Machine-learning estimates, not calculations

monoclinic hafnia, C(Hf)–Ca(Hf) / ML-predicted DFT-HSE06 (remark: shallow levels aren't counted) / trap level E_t − E_v (2+/+): 0.48 eV